Estimates from a network trained on simulations for possibly hypothetical materials:

| crystal | symmetry | case | functional | remark | result |
|---|---|---|---|---|---|
| La0.5Y0.5InO3/KTaO3 on KTaO3(001) | - | - | an ML model of a dielectric-dependent hybrid + spin-orbit coupling | this method failed a lab check | hole barrier from the first layer into the second 0.21 eV |
| GdNiC2 | P63/mmc, no. 194 | - | ML-PBEsol | - | phonon-limited resistivity at 300 K 53 μΩ cm |
| amorphous HfO2–WO3–SiO2 (49 mol% HfO2, 28 mol% WO3, 23 mol% SiO2) | - | - | ML-r2SCAN+rVV10 | a learned potential made the glass | density 6.30 g/cm³ |
| NbSb3O10 | P-4m2, no. 115 | (001) surface plane, from the bulk band edges | ML-HSE06 | - | ionization energy 9.21 eV |
| amorphous SnO2–SiO2–In2O3 (50 mol% SnO2, 36.4 mol% SiO2, 13.6 mol% In2O3) | - | - | ML-r2SCAN | a learned potential made the glass | static dielectric constant 11.0 |
| Na2Pd5P3 | C2/c, no. 15 | - | ML-r2SCAN | - | plasma frequency 2.61 eV |
| AlSb5 | Cmmm, no. 65 | - | ML-r2SCAN | - | plasma frequency 6.64 eV |
| AlP/In0.3125Ga0.6875As0.9375P0.0625 interface on a (001) InP substrate | - | - | ML-HSE06 + spin-orbit coupling | this method failed a lab check | electron barrier from the first layer into the second -0.18 eV |